ML-r²SCAN gives CaMg2P2 (space group P-3m1, No. 164) an E_b (electron polaron) of 38 meV.
ML-r2SCAN shifted to the HSE06 gap predicts that Ag2PbS3SeSi (space group P1, No. 1) has a double refraction at long wavelengths of 0.140.
ML-r2SCAN+rVV10 shifted to the HSE06 gap predicts that AgCl3Cs2 (space group Pnma, No. 62) has a birefringence (λ = 589 nm) of 0.0162.
ML-r2SCAN+rVV10 predicts that Sc(0001) on Ti-ended Ti2AlN(0001) (211 MAX structure) (remark: this method failed a lab check) has a wetting angle of 1 deg.
ML-r²SCAN gives PPtRu (space group Pnma, No. 62) an elastic constant C44 of 68.2 GPa.
ML-r2SCAN+rVV10 with HSE06 band edges predicts that LiNbO2(0001) contacted by NbAs(001) (remark: this method failed a lab check) has a hole barrier height of 0.71 eV.
ML-r²SCAN predicts that Cl2O9Ru2Sr5 (space group P63/mmc, No. 194) (absolute temperature 300 K) has a lattice thermal conductivity at a grain size of 100 nm of 1.40 W/(m K).
ML-r²SCAN gives BaSr3Sn4Te4O24 (space group P-1) a VB1–VB2 splitting of 0.009 eV.
ML-r²SCAN gives FeNZn (space group Imma, No. 74) a lowest energy among non-FM spin configurations, referenced to FM of -160 meV per magnetic atom.
ML-r²SCAN predicts that ordered Zr2Ge0.5Si0.5C (space group P-6m2, No. 187) has a ρλ product along the least favorable axis of 28.1 ×10⁻¹⁶ Ω m².
ML-r2SCAN+rVV10 shifted to the HSE06 gap gives CeNa2O2S2Y (space group P1, No. 1) an ideal PCE at 0.5 μm absorber thickness (direct transitions only) of 3.2 %.
ML-r²SCAN gives AlCo4Ru2Zn (space group P-6m2, No. 187) a D_calc of 8.88 g/cc.
ML-r2SCAN+rVV10 gives Ge2La8SbSe3Te4 (space group P-1, No. 2) a N(E_F) with SOC of 0.267 per eV per atom.
ML-r²SCAN predicts that Mg4ZnO5 (space group R3m) (at 300 K) has a percentage of the inverse lifetime of heat-carrying phonons due to four-phonon collisions of 7.1.
ML-r2SCAN+rVV10 gives Ba2RaSb2 (space group P21/c, No. 14) a cohesion energy of 3.61 eV atom⁻¹.
ML-r2SCAN+rVV10 predicts that AuTe4Y2 (space group P3m1, No. 156) has a lowest volume plasmon energy E_p of 14.7 eV.